Machine-learning estimates for possibly hypothetical materials

We ran ML-r²SCAN on LiBaCuSiO$_4$(110) surface in I$\bar{4}$ and found that its ionization potential is 3.04 eV.
When the (1-10) surface of Ca24CrHf5H36 in P-3 is calculated with ML-r²SCAN, the ionization potential is 2.77 eV.
When Ba$_3$CaZrSb$_4$(401) surface in C222$_1$ is calculated with ML-r²SCAN+rVV10, the ionization potential is 3.46 eV.
When Dy$_3$NSe$_3$(210) surface in Pnma is calculated with ML-r²SCAN (remark: 4f levels left out), the ionization potential is 5.23 eV.